Properties predicted by machine learning (not calculations).

With ML-r2SCAN+rVV10, we obtain for monoclinic TiSeO (space group P21/m) an interband ε2 (2 eV) of 9.7.

With ML-r2SCAN+rVV10, we obtain for tetragonal Hg2SnGeSb4 (space group I-4) an interband ε2 (2 eV) of 15.0.